Y₄In₃Co₂₇Te₃₅Pb(103) in Pmmm, orthorhombic by ML-DFT (r2SCAN) -> γ_surf 0.47 J m-2
Tb₂Au₂Pb(113̄) in C2/c, monoclinic by ML-DFT (r2SCAN) -> γ_surf 0.96 J m-2